Estimated by a model fitted to DFT

Formula & Theory & Remark & Result \\
\hline
Ba2SnO4(001) [I4/mmm]/Cu2CdGeSe4(001) [I-42m] interface & ML-predicted r²SCAN+rVV10 & - & work of separation per unit area 0.7 J m⁻² \\
Cr3C2(001) [Pnma]/ScAlO3(001) [Pnma] interface & ML-predicted r²SCAN+rVV10 & this method failed a lab check: work of separation & work of separation per unit area 2.12 J m⁻² \\
Ti2InN(0001) [P6_3/mmc]/CdP2(100) [Pna2_1] interface & ML-predicted r²SCAN+rVV10 & this method failed a lab check: work of separation & work of separation per unit area 2.46 J m⁻² \\
Fm-3m Rh2P(110) on Cmcm YSi(010) & ML-predicted r²SCAN+rVV10 & - & work of separation per unit area 3 J m⁻² \\
I4/mmm Gd2BiO2(001) on R-3 La4Ti3O12(10-14) & ML-predicted r²SCAN+rVV10 & this method failed a lab check: work of separation & work of separation per unit area 2.11 J m⁻² \\
Y2C(10-14) [R-3m]/NbC(100) [Fm-3m] interface & ML-predicted r²SCAN+rVV10 & - & work of separation per unit area 2.29 J m⁻² \\
Cu2MgSiS4(010) [Pmn2_1]/ZnO(10-10) [P6_3mc] interface & ML-predicted r²SCAN+rVV10 & - & work of separation per unit area 0.64 J m⁻² \\
I4/mmm Na2HgO2(001) on Pnma Sr2Si(100) & ML-predicted r²SCAN+rVV10 & - & work of separation per unit area 0.8 J m⁻² \\
P42/n Zr3Si(110) on Pnma Ir2Si(010) & ML-predicted r²SCAN+rVV10 & - & work of separation per unit area 4.98 J m⁻² \\
NiAl(110) in contact with N-terminated antiperovskite-structured Ti3AlN(001) & ML-predicted r²SCAN+rVV10 & this method has passed no lab check, and failed one on pairs that react & interface separation energy 2.69 J m⁻² \\
VP(10-10) [P6_3/mmc]/RbLaO2(0001) [R-3m] interface & ML-predicted r²SCAN+rVV10 & this method failed a lab check: work of separation & work of separation per unit area 0.37 J m⁻² \\
Ra(110) [Im-3m]/Tm(10-11) [P6_3/mmc] interface & ML-predicted r²SCAN+rVV10 & - & work of separation per unit area 1.2 J m⁻² \\
Sr(10-11) [P6_3/mmc]/MgGeAs2(110) [I-42d] interface & ML-predicted r²SCAN+rVV10 & this method failed a lab check: work of separation & work of separation per unit area 1.69 J m⁻² \\
BaAgSb(0001) [P6_3/mmc]/Al2O3(0001) [R-3c] interface & ML-predicted r²SCAN+rVV10 & - & work of separation per unit area 1.35 J m⁻² \\
P63/mmc Os(0001) on P63/m Nb3Te4(10-10) & ML-predicted r²SCAN+rVV10 & - & work of separation per unit area 2.29 J m⁻² \\
Bi2Te2S(0001) [R-3m]/Ba3V2O8(0001) [R-3m] interface & ML-predicted r²SCAN+rVV10 & - & work of separation per unit area 0.27 J m⁻² \\
PdSb2(110) [Pa-3]/HfSe3(001) [P2_1/m] interface & ML-predicted r²SCAN+rVV10 & this method failed a lab check: work of separation & work of separation per unit area 0.73 J m⁻² \\
F-43m YNiSb(110) on Cc Cu2GeSe3(010) & ML-predicted r²SCAN+rVV10 & - & work of separation per unit area 1.7 J m⁻² \\
P63/mmc Cd(10-10) on Cmcm FeAl6(001) & ML-predicted r²SCAN+rVV10 & - & work of separation per unit area 1.72 J m⁻² \\
W2C(010) [Pbcn]/Ti2O(01-11) [P-3m1] interface & ML-predicted r²SCAN+rVV10 & - & work of separation per unit area 4.31 J m⁻² \\
Mo5Ge3(100) [I4/mcm]/SiO2(110) [I-42d] interface & ML-predicted r²SCAN+rVV10 & this method failed a lab check: work of separation & work of separation per unit area 1.8 J m⁻² \\
CsICl2(01-12) [R-3m]/MoS2(0001) [P6_3/mmc] interface & ML-predicted r²SCAN+rVV10 & - & work of separation per unit area 0.2 J m⁻² \\
Ba3SnO(100) [Pm-3m]/Ru5Si3(110) [Pbam] interface & ML-predicted r²SCAN+rVV10 & - & work of separation per unit area 2.24 J m⁻² \\
HoTl(110) [Pm-3m]/V3B4(001) [Immm] interface & ML-predicted r²SCAN+rVV10 & - & work of separation per unit area 3.3 J m⁻² \\
V2B3(010) [Cmcm]/NiSi2(110) [Fm-3m] interface & ML-predicted r²SCAN+rVV10 & - & work of separation per unit area 3.87 J m⁻² \\
Cd(0001) in contact with B-terminated aluminium diboride-structured VB2(0001) & ML-predicted r²SCAN+rVV10 & this method has passed no lab check, and failed one on pairs that react & interface separation energy 1.59 J m⁻² \\
P63/mmc Be(10-10) on Fd-3m C(111) & ML-predicted r²SCAN+rVV10 & this method failed a lab check: work of separation & work of separation per unit area 4.25 J m⁻² \\
Hf(0001) [P6_3/mmc]/Ru(10-10) [P6_3/mmc] interface & ML-predicted r²SCAN+rVV10 & - & work of separation per unit area 5.95 J m⁻² \\
P-31m BaSb2O6(10-12) on I41/a CaMoO4(001) & ML-predicted r²SCAN+rVV10 & - & work of separation per unit area 1.03 J m⁻² \\
Pd(110) [Fm-3m]/RbDyO2(10-14) [R-3m] interface & ML-predicted r²SCAN+rVV10 & this method failed a lab check: work of separation & work of separation per unit area 1.42 J m⁻² \\
NbB(010) [Cmcm]/Nb(110) [Im-3m] interface & ML-predicted r²SCAN+rVV10 & - & work of separation per unit area 4.39 J m⁻² \\
P63/mcm Y5Si3(10-10) on F-43m ZrCoBi(110) & ML-predicted r²SCAN+rVV10 & this method failed a lab check: work of separation & work of separation per unit area 2.44 J m⁻² \\